Predictions of a model fitted to DFT for real and hypothetical materials.

Sc₄GeAl₁₂ (space group Im3̄m, No. 229) | ML-DFT-r2SCAN | crystal binding energy relative to isolated atoms: 4.07 eV per atom